Surrogate-model predictions

{"formula": "tetragonal CuAl2(101) grown on rhombohedral KDyS2(10-14)", "xc": "ML-estimated r2SCAN+rVV10", "remark": "this method failed a lab check: work of separation", "separation work [J/m^2]": 0.9}
{"formula": "Pm-3m Pd3Sn(100) on F-43m HoAuSn(110)", "xc": "ML-estimated r2SCAN+rVV10", "remark": "this method failed a lab check: work of separation", "separation work [J/m^2]": 3.16}